Predictions of a model fitted to DFT (not calculations):

The (301) surface of Rh2GeSn (space group I4/mmm) was studied in ML-r2SCAN meta-GGA, where its surface energy γ equals 1.08 J m⁻². In₅Li₅S₃Se₅Te₂ (space group R3) (temperature: 300 K) was studied in ML-r2SCAN meta-GGA, where its lattice thermal conductivity κ_pure of isotopically pure material equals 3.4 W/m-K. Within ML-r2SCAN+rVV10, the (12-30) surface of TlBa6ScTe4S6 (space group P-3) is found to have a surface energy γ of 0.48 J m⁻². gallium selenide monolayer on a tungsten (110) electrode was studied in ML-r2SCAN+rVV10, where its unrelaxed work of separation W_sep equals 1.78 J m⁻².